Within ML-PBEsol + spin-orbit coupling, Ba2ZnSi2Ag12P7 (Imm2) is found to have a bulk resistivity at room temperature of 65 μΩ·cm.

orthorhombic ScMoCN (Pmm2) was studied in ML-r2SCAN, where its bulk resistivity at room temperature equals 34.2 μΩ·cm.

CaMg3Sn2 (C2/m) was studied in ML-r2SCAN, where its bulk resistivity at room temperature equals 54 μΩ·cm.

hexagonal LuHf₃Be₄Ge₃Si (P-6m2) was studied in ML-PBEsol, where its bulk resistivity at room temperature equals 15.0 μΩ·cm.

cubic RhPdAuBi (F-43m) was studied in ML-r2SCAN, where its bulk resistivity at room temperature equals 30.1 μΩ·cm.

Within ML-PBEsol, monoclinic Ba₇Na₇HfZr₂Ni₇ (C2) is found to have a bulk resistivity at room temperature of 69 μΩ·cm.

Within ML-r2SCAN, tetragonal Ti₂AuN (P4/nmm) is found to have a bulk resistivity at room temperature of 29.3 μΩ·cm.

orthorhombic LaPdGeSi (Cmcm) was studied in ML-PBEsol + spin-orbit coupling, where its bulk resistivity at room temperature equals 25.9 μΩ·cm.

Within ML-PBEsol, monoclinic RhZr₂Te₄ (C2/m) is found to have a bulk resistivity at room temperature of 103 μΩ·cm.

Within ML-r2SCAN, tetragonal Er₂Os₃Ga₁₀ (P4/mbm) is found to have a bulk resistivity at room temperature of 81 μΩ·cm.

Within ML-PBEsol + spin-orbit coupling, rhombohedral Ca₈Zr₉Zn₆Ag₃Pb₃ (R-3m) is found to have a bulk resistivity at room temperature of 117 μΩ·cm.

Within ML-r2SCAN, rhombohedral Sc₄La₉N₃ (R-3m) is found to have a bulk resistivity at room temperature of 167 μΩ·cm.

orthorhombic Ca₄In₁₀BiP (Amm2) was studied in ML-r2SCAN, where its bulk resistivity at room temperature equals 47 μΩ·cm.

Within ML-r2SCAN, tetragonal LaSi₂ (I4₁/amd) is found to have a bulk resistivity at room temperature of 23.7 μΩ·cm.

Within ML-r2SCAN, Tc6TeIr6S (P4mm) is found to have a bulk resistivity at room temperature of 24.3 μΩ·cm.

Within ML-r2SCAN, monoclinic Er₂B₂Ge₂C (C2/m) is found to have a bulk resistivity at room temperature of 30.0 μΩ·cm.

monoclinic LaZr₂Te₄ (C2/m) was studied in ML-PBEsol, where its bulk resistivity at room temperature equals 125 μΩ·cm.

cubic Ac₂P (Fm-3m) was studied in ML-r2SCAN, where its bulk resistivity at room temperature equals 43.8 μΩ·cm.

Within ML-r2SCAN, CsNb6Te8 (P-6) is found to have a bulk resistivity at room temperature of 299 μΩ·cm.

hexagonal SmFe₄B (P6/mmm) was studied in ML-r2SCAN, where its bulk resistivity at room temperature equals 33.3 μΩ·cm.

hexagonal Hf₂CdC (P6₃/mmc) was studied in ML-r2SCAN, where its bulk resistivity at room temperature equals 18.6 μΩ·cm.

Within ML-PBEsol, monoclinic Mn₃ZnSi₄ (Pm) is found to have a bulk resistivity at room temperature of 81 μΩ·cm.

Ca2PdCu4As3 (P-4m2) was studied in ML-PBEsol + spin-orbit coupling, where its bulk resistivity at room temperature equals 31.9 μΩ·cm.

triclinic V₆GaAl₂ (P-1) was studied in ML-r2SCAN, where its bulk resistivity at room temperature equals 107 μΩ·cm.

Within ML-PBEsol, tetragonal FeAs₂ (I4/mcm) is found to have a bulk resistivity at room temperature of 42.0 μΩ·cm.

Within ML-PBEsol, La15Fe2CuGe13 (P-3m1) is found to have a bulk resistivity at room temperature of 220 μΩ·cm.

Within ML-r2SCAN, orthorhombic Ni₃Si (Pnma) is found to have a bulk resistivity at room temperature of 24.5 μΩ·cm.

tetragonal BaAg₄Zn₄ (I4/m) was studied in ML-PBEsol + spin-orbit coupling, where its bulk resistivity at room temperature equals 25.7 μΩ·cm.

Within ML-PBEsol + spin-orbit coupling, tetragonal Ti₄VGa₃ (I4/mmm) is found to have a bulk resistivity at room temperature of 89 μΩ·cm.

Within ML-r2SCAN, ScB (Cmcm) is found to have a bulk resistivity at room temperature of 21.4 μΩ·cm.

Within ML-PBEsol + spin-orbit coupling, YTi2Ge3Pt5 (P2/m) is found to have a bulk resistivity at room temperature of 91 μΩ·cm.

Within ML-r2SCAN, rhombohedral Na₂NbCrO₆ (R32) is found to have a bulk resistivity at room temperature of 77 μΩ·cm.